Neural-network predictions for possibly hypothetical materials

[ML-r2SCAN meta-GGA] ErH₂ in contact with ZnTe(001): interface energy = -0.15 J/m²